Surrogate-model predictions

Zn substituting for C next to Be on the C sublattice in 4H-SiC was studied in ML-predicted HSE06, where its binding energy, neutral complex from neutral partners equals 2.14 eV.
As interstitial, q = +3 in tetragonal ZrO2 was studied in ML-r2SCAN, where its migration barrier equals 2.03 eV.
Within ML-predicted HSE06, the first-neighbour pair formed by one Mn atom in an interstitial position and one Lu atom in place of a host Hf atom in monoclinic HfO2 (space group P21/c) is found to have a pair binding energy at total charge +2 of 0.97 eV.